{"formula": "InP covered by In₀.₈Ga₀.₂S₁.₅", "xc": "ML-r²SCAN with hybrid band edges", "remark": "a learned potential made the glass; this method failed a lab check", "conduction-band offset ΔE_c (In₀.₈Ga₀.₂S₁.₅ relative to InP) [eV]": 0.72}
{"formula": "Si covered by La₀.₈Al₀.₂O₁.₅", "xc": "ML-r²SCAN with hybrid band edges", "remark": "a learned potential made the glass; this method failed a lab check", "conduction-band offset ΔE_c (La₀.₈Al₀.₂O₁.₅ relative to Si) [eV]": 1.98}
{"formula": "amorphous Be1O0.61N0.26 on GaN", "xc": "ML-r²SCAN with hybrid band edges", "remark": "a learned potential made the glass; this method failed a lab check", "conduction-band offset ΔE_c (Be₁O₀.₆₁N₀.₂₆ relative to GaN) [eV]": 2.68}
{"formula": "GaAs covered by B₂Pb₂O₇", "xc": "ML-r²SCAN with hybrid band edges", "remark": "a learned potential made the glass; this method failed a lab check", "conduction-band offset ΔE_c (B₂Pb₂O₇ relative to GaAs) [eV]": 1.09}
{"formula": "AlGaAs₂ covered by Sc₀.₇Ga₀.₃O₁.₅", "xc": "ML-r²SCAN with hybrid band edges", "remark": "a learned potential made the glass; this method failed a lab check", "conduction-band offset ΔE_c (Sc₀.₇Ga₀.₃O₁.₅ relative to AlGaAs₂) [eV]": 0.91}
{"formula": "GaN covered by Sr₀.₈Ti₀.₂O₁.₂", "xc": "ML-r²SCAN with hybrid band edges", "remark": "a learned potential made the glass; this method failed a lab check", "conduction-band offset ΔE_c (Sr₀.₈Ti₀.₂O₁.₂ relative to GaN) [eV]": 1.54}
{"formula": "Si₃Ge covered by Ta₀.₈Ge₀.₂O₂.₀₆N₀.₂₃", "xc": "ML-r²SCAN with hybrid band edges", "remark": "a learned potential made the glass; this method failed a lab check", "conduction-band offset ΔE_c (Ta₀.₈Ge₀.₂O₂.₀₆N₀.₂₃ relative to Si₃Ge) [eV]": 0.78}
{"formula": "amorphous Be0.8Si0.2O1.2 on 4H-SiC", "xc": "ML-r²SCAN with hybrid band edges", "remark": "a learned potential made the glass; this method failed a lab check", "conduction-band offset ΔE_c (Be₀.₈Si₀.₂O₁.₂ relative to 4H-SiC) [eV]": 2.21}
{"formula": "1L MoS₂ covered by Sm₀.₇Hf₀.₃O₁.₆₅", "xc": "ML-r²SCAN with hybrid band edges", "remark": "a learned potential made the glass; this method failed a lab check; 4f levels left out", "conduction-band offset ΔE_c (Sm₀.₇Hf₀.₃O₁.₆₅ relative to MoS₂) [eV]": 3.30}
{"formula": "4H-SiC covered by Hf₀.₉Sc₀.₁O₁.₉₅", "xc": "ML-r²SCAN with hybrid band edges", "remark": "a learned potential made the glass; this method failed a lab check", "conduction-band offset ΔE_c (Hf₀.₉Sc₀.₁O₁.₉₅ relative to 4H-SiC) [eV]": 0.86}
{"formula": "SiGe₃ covered by Al₂Ge₂O₇", "xc": "ML-r²SCAN with hybrid band edges", "remark": "a learned potential made the glass; this method failed a lab check", "conduction-band offset ΔE_c (Al₂Ge₂O₇ relative to SiGe₃) [eV]": 1.46}
{"formula": "amorphous La0.8Y0.2O1.09N0.27 on Ge", "xc": "ML-r²SCAN with hybrid band edges", "remark": "a learned potential made the glass; this method failed a lab check", "conduction-band offset ΔE_c (La₀.₈Y₀.₂O₁.₀₉N₀.₂₇ relative to Ge) [eV]": 1.74}
{"formula": "amorphous Sc0.6Si0.4O1.46P0.16 on monolayer MoS2", "xc": "ML-r²SCAN with hybrid band edges", "remark": "a learned potential made the glass; this method failed a lab check", "conduction-band offset ΔE_c (Sc₀.₆Si₀.₄O₁.₄₆P₀.₁₆ relative to MoS₂) [eV]": 2.74}
{"formula": "amorphous Si0.8Ca0.2O1.8 on GaN", "xc": "ML-r²SCAN with hybrid band edges", "remark": "a learned potential made the glass; this method failed a lab check", "conduction-band offset ΔE_c (Si₀.₈Ca₀.₂O₁.₈ relative to GaN) [eV]": 3.57}
{"formula": "amorphous Nb0.9Th0.1O2.45 on SiGe3", "xc": "ML-r²SCAN with hybrid band edges", "remark": "a learned potential made the glass; this method failed a lab check", "conduction-band offset ΔE_c (Nb₀.₉Th₀.₁O₂.₄₅ relative to SiGe₃) [eV]": 0.75}
{"formula": "GaN covered by Sr₀.₉Y₀.₁O₁.₀₅", "xc": "ML-r²SCAN with hybrid band edges", "remark": "a learned potential made the glass; this method failed a lab check", "conduction-band offset ΔE_c (Sr₀.₉Y₀.₁O₁.₀₅ relative to GaN) [eV]": 1.04}
{"formula": "Ge covered by Ba₀.₆Hf₀.₄O₁.₄", "xc": "ML-r²SCAN with hybrid band edges", "remark": "a learned potential made the glass; this method failed a lab check", "conduction-band offset ΔE_c (Ba₀.₆Hf₀.₄O₁.₄ relative to Ge) [eV]": 2.44}
{"formula": "Ge covered by Ca₀.₇Be₀.₃O", "xc": "ML-r²SCAN with hybrid band edges, after melting in r²SCAN", "remark": "this method failed a lab check", "conduction-band offset ΔE_c (Ca₀.₇Be₀.₃O₁ relative to Ge) [eV]": 2.53}
{"formula": "1L WS₂ covered by Hf₀.₆Y₀.₄O₁.₈", "xc": "ML-r²SCAN with hybrid band edges", "remark": "a learned potential made the glass; this method failed a lab check", "conduction-band offset ΔE_c (Hf₀.₆Y₀.₄O₁.₈ relative to WS₂) [eV]": 2.55}
{"formula": "amorphous Al0.8Ho0.2O1.5 on InP", "xc": "ML-r²SCAN with hybrid band edges", "remark": "a learned potential made the glass; this method failed a lab check; 4f levels left out", "conduction-band offset ΔE_c (Al₀.₈Ho₀.₂O₁.₅ relative to InP) [eV]": 2.81}
{"formula": "amorphous Y0.7Ta0.3O1.54N0.17 on 4H-SiC", "xc": "ML-r²SCAN with hybrid band edges", "remark": "a learned potential made the glass; this method failed a lab check", "conduction-band offset ΔE_c (Y₀.₇Ta₀.₃O₁.₅₄N₀.₁₇ relative to 4H-SiC) [eV]": 0.08}
{"formula": "amorphous Si0.6Ge0.4O2 on Si", "xc": "ML-r²SCAN with hybrid band edges", "remark": "a learned potential made the glass; this method failed a lab check", "conduction-band offset ΔE_c (Si₀.₆Ge₀.₄O₂ relative to Si) [eV]": 2.04}
{"formula": "1L MoSe₂ covered by Hf₀.₉Sr₀.₁O₁.₉", "xc": "ML-r²SCAN with hybrid band edges", "remark": "a learned potential made the glass; this method failed a lab check", "conduction-band offset ΔE_c (Hf₀.₉Sr₀.₁O₁.₉ relative to MoSe₂) [eV]": 2.31}
{"formula": "GaN covered by Ti₀.₆Ta₀.₄O₂.₂", "xc": "ML-r²SCAN with hybrid band edges", "remark": "a learned potential made the glass; this method failed a lab check", "conduction-band offset ΔE_c (Ti₀.₆Ta₀.₄O₂.₂ relative to GaN) [eV]": 0.85}